These calculated values have been blurred a little, so none is exact

Compound & Space group & System & Theory & Result \\
\hline
ferroelectric orthorhombic HfO2 & - & O-site vacancy paired with an O-site vacancy & approximate hybrid DFT (HSE06) & binding energy of the complex (n-type limit, E_F = E_c, positive if bound) 0.83 eV \\
diamond cubic Si & - & substitutional Au paired with substitutional Ge & approximate hybrid DFT (HSE06) & binding energy of the complex ((Au_Si-Ge_Si)^0 formed from Au_Si^0 + Ge_Si^0, positive if bound) -0.23 eV \\
α-Al2O3 & - & Cl substitutional on O paired with a Mg substitutional on Al & approximate hybrid DFT (HSE06) & binding energy of the complex (p-type limit, E_F = E_v, positive if bound) 1.1 eV \\
wurtzite GaN & P63mc, no. 186 & Cd substitutional on Ga paired with a F substitutional on N & approximate hybrid DFT (HSE06) & binding energy of the complex ((Cd_Ga-F_N)^-1 formed from Cd_Ga^-1 + F_N^0, positive if bound) 0.84 eV \\